monoclinic IrCoAs6 in C2/m / ML-r2SCAN / Young's modulus of elasticity 224 GPa
monoclinic Cu2KH3Se2O10 in C2/m / ML-HSE06 / RI 1.7
MnAu2Zn6 in C2/m / ML-r2SCAN / resistivity–mean free path product along the worst axis 18 ×10⁻¹⁶ Ω m²
trigonal Al4Mg4NaRb3F24 in P321 / ML-r2SCAN shifted to the HSE06 gap / predicted excess of the optical onset over the energy gap 0.20 eV
hexagonal CaVTi in P63/mmc / ML-r2SCAN / d ln M/d ln V 1.4
ZrCoAl5 in P4/mmm / ML-r2SCAN / A^U 0.06
orthorhombic Mn5Ti3Ta2Si5 in Imm2 / ML-r2SCAN / Drude plasma energy (maximum over directions) 2.0 eV
triclinic RuIn32As7Ni24 in P1 / ML-HSEsol / net magnetic moment μ 0.00 μ_B/atom